Every entry in this file is a machine-learned estimate of what the listed functional would return, not a calculated or measured result. Some random noise has been added.

For the chlorine interstitial at the junction of ScB12 and Si(100) (remark: an idealized interface), the surrogate r2SCAN meta-GGA bulk-to-interface segregation energy is -4.3 eV.
The surrogate r2SCAN meta-GGA functional places the work of separation after relaxation for a layer of Ag(111) on a substrate of InTaO4(010) with hydrogen at a dose of 1.3e15 cm^-2 sandwiched between them (remark: not checked against measurements) at 0.4 J/m2.
According to surrogate r2SCAN meta-GGA, the dopant segregation energy for a single bismuth atom replacing Ge at the junction of MoSi2 and Ge(111) (remark: an idealized interface) equals about -1.4 eV.
The predicted binding energy of the complex (positive means attraction) for neutral pair from neutral constituents for a B–Be defect pair (B(i)–Be(Si)) in Si (silicon), using surrogate HSE06 hybrid DFT, is 3.8 eV.
This section concerns a layer of Pd(111) on a substrate of tetragonal zirconia-type ZrO2(101) with 8.8 atoms of boron per square nanometre sandwiched between them (remark: this method failed a lab check: a work of adhesion's change between two substrates), whose relaxed interfacial work of separation in surrogate r²SCAN+rVV10 is 1.0 J/m2.
According to surrogate r²SCAN+rVV10, the work of adhesion (energy per area to part the interface into relaxed surfaces, leaving the impurity where the energy is lower) for Pt(111) deposited over fluorine impurities at 9.6e14 cm⁻² on La2O3(0001) (remark: this method failed a lab check: a work of adhesion's change between two substrates) equals about 1.4 J/m2.
Surrogate r2SCAN meta-GGA predicts the bulk-to-interface segregation energy for the oxygen interstitial at the Si(111) face beneath a layer of Nb3In (remark: an idealized interface) to be about -0.3 eV.
Based on surrogate HSE06 hybrid DFT, the capture energy (drop in energy on adding one neutral interstitial to the neutral cluster) for interstitial carbon held at the N2V complex in Si-I is estimated at about 2.09 eV.
For Mo on Ce's site next to interstitial Cl in ceria (CeO2) (Fm-3m), the binding energy for neutral defects (positive means attraction) expected from surrogate HSE06 hybrid DFT is about 0.8 eV.
For the Mo<sub>Si</sub>–Y<sub>Si</sub> center in diamond cubic elemental silicon, the binding energy (positive if they attract) (between neutral defects) expected from surrogate HSE06 hybrid DFT is 3.1 eV.
The value we adopt for the surrogate r2SCAN meta-GGA bulk-to-interface transfer energy (dopant energy at the best interface site minus that in the semiconductor) of an extra boron atom between lattice sites placed at the CaGe-on-SiGe(100) interface (remark: an idealized interface) is -3.61 eV.
In the case of W(110) on CaF2(111) with fluorine at a coverage of 0.91 ML where the two meet (remark: this method failed a lab check: a work of adhesion's change between two substrates), the relaxed work of adhesion from surrogate r²SCAN+rVV10 is 0.4 J/m2.
Within surrogate r2SCAN meta-GGA, the bulk-to-interface transfer energy (dopant energy at the best interface site minus that in the semiconductor) for one oxygen atom in an interstitial position in the interfacial region of Er3Si5/Si(110) (remark: an idealized interface) comes to about -1.2 eV.
